{"compound": "ML BiOBr contacted by Tl(0001)", "method": "ML-r2SCAN+rVV10", "unrelaxed work of separation W_sep [J/m²]": 0.34}
{"compound": "Zr-doped Ni at 750 K", "method": "ML-r²SCAN", "GB segregation free energy [eV]": -1.12}
{"compound": "amorphous SiO2/HfO2 with an oxide layer of 50% Nb and 50% Ga", "method": "ML-r²SCAN", "remark": "a learned potential made the glass; this method failed a lab check; the HfO2 is largely crystalline", "Vt shift [V]": -0.001}
{"compound": "Cu₃O₂(CrO₄)", "space_group": "P2₁", "method": "ML-r²SCAN", "mh [mₑ]": 6.9}
{"compound": "amorphous Na35Al31Mg22Si12 oxide", "method": "ML-r2SCAN with HSE06's shift", "remark": "a learned potential made the glass; this method failed a lab check", "predicted band gap energy by the Tauc method [eV]": 4.80}
{"compound": "interface between K(110) and YTaO₄(010)", "method": "ML-r2SCAN+rVV10 with HSE06 band edges", "Ec − EF at the interface [eV]": 0.42}
{"compound": "KFeTiO4", "space_group": "Imma", "method": "ML-r2SCAN+U", "shear elastic modulus [GPa]": 54}
{"compound": "amorphous Al57Y38Fe5 oxide", "method": "ML-r²SCAN", "remark": "a learned potential made the glass", "static relative permittivity": 12.8}